Approximate values from a learned model for known or invented materials (not simulated directly).

| compound | space group | theory | result |
|---|---|---|---|
| SrCaS2 | R-3m | ML-r2SCAN+rVV10 | vibrational free energy (50 K) 33.5 meV/atom |
| MnPdO4 | C2/m | ML-r2SCAN+U+rVV10 shifted to the HSE06 gap | Abbe number 9.6 |